Approximate values from a learned model for possibly hypothetical materials:

1. gallium nitride covered by a-Ge0.6Ga0.4O1.8: ML-r2SCAN with hybrid band edges (remark: a learned potential made the glass; this method failed a lab check) CBO (Ge0.6Ga0.4O1.8 relative to GaN) 0.82 eV
2. SiGe3 covered by a-Mg2Sc2O5: ML-r2SCAN with hybrid band edges (remark: a learned potential made the glass; this method failed a lab check) CBO (Mg2Sc2O5 relative to SiGe3) 2.41 eV